Rough figures, taken from calculations and perturbed at random

orthorhombic Si2N2O, C on the N sublattice adjacent to a single N atom replacing O by approximate HSE06 -> binding energy (positive if they attract) (C_N(0) + N_O(+1) → C_N–N_O(+1)) 0.47 eV
InGaZnO4 [P2/m], substitutional Al on the Zn site as a nearest neighbour of Al substituting for Zn, an ordered alloy by approximate HSE06 -> complex binding energy with E_F at mid-gap -0.84 eV